Surrogate-model predictions

compound, symmetry, case, theory, result
GaN, -, Al_{Ga}-Mo_{Ga}, ML-estimated HSE06 hybrid DFT, binding energy Eb (positive = bound) for (Al_{Ga}–Mo_{Ga})••• formed from Al_{Ga}× + Mo_{Ga}••• -0.16 eV
β-Si3N4, P63/m, Sn on Si's site next to Y on Si's site, surrogate HSE06 hybrid DFT, binding energy Eb (positive = bound) for (Sn_{Si}–Y_{Si})• formed from Sn_{Si}× + Y_{Si}• 0.2 eV
β-Ga₂O₃, -, W_{Ga}-Coᵢ, estimated HSE06 hybrid DFT, binding energy Eb (positive = bound) for EF at midgap -1.14 eV
diamond-cubic Ge, Fd-3m, interstitial F next to interstitial Li, ML-estimated HSE06 hybrid DFT, binding energy Eb (positive = bound) for (Fᵢ–Liᵢ)× formed from Fᵢ′ + Liᵢ• 0.55 eV